# Properties predicted by machine learning for materials that may not exist

compound  theory  remark  Young's modulus (Y) [GPa]
44.6P2O5–20.7B2O3–24.8BaO–9.9ZrO2 glass (mol%)  ML-r2SCAN+rVV10  a learned potential made the glass  45.0
Al51Cr31Zr18 glass  ML-r²SCAN  a learned potential made the glass; the modulus is about 15% above a fully relaxed glass's  112
69.5ZrO2–25.3MgO–5.3Na2O glass (mol%)  ML-r2SCAN+rVV10  a learned potential made the glass  126
amorphous Si75Al19Ti6 oxide  ML-r2SCAN+rVV10  a learned potential made the glass  71
66.7SiO2–24.7Bi2O3–8.7P2O5 glass (mol%)  ML-r2SCAN+rVV10  a learned potential made the glass  54
57.1MgO–21.4Ta2O5–21.4La2O3 glass (mol%)  ML-r2SCAN+rVV10  a learned potential made the glass  100
Cu34Zr42Ta24 glass  ML-r²SCAN  a learned potential made the glass; the modulus is about 15% above a fully relaxed glass's  85
P19Sb31As13Se37 glass  ML-r2SCAN+rVV10  a learned potential made the glass  23.6
amorphous As29Ge27Se44  ML-r2SCAN+rVV10  a learned potential made the glass  23.3
65.6SiO2–28.6PbO–5.8Al2O3 glass (mol%)  ML-r2SCAN+rVV10  a learned potential made the glass  50.2
Si34Sb26Te40 glass  ML-r2SCAN+rVV10  a learned potential made the glass  27.6
59.6SiO2–28.1TiO2–12.4La2O3 glass (mol%)  ML-r2SCAN+rVV10  a learned potential made the glass  77
Fe77B18P5 glass  ML-r²SCAN  a learned potential made the glass; the modulus is about 15% above a fully relaxed glass's  170
In14Te68S18 glass  ML-r2SCAN+rVV10  a learned potential made the glass  22.2
amorphous Ge44Te25Se31  ML-r2SCAN+rVV10  a learned potential made the glass  25.6
Ge25Si38Se37 glass  ML-r2SCAN+rVV10  a learned potential made the glass  49.8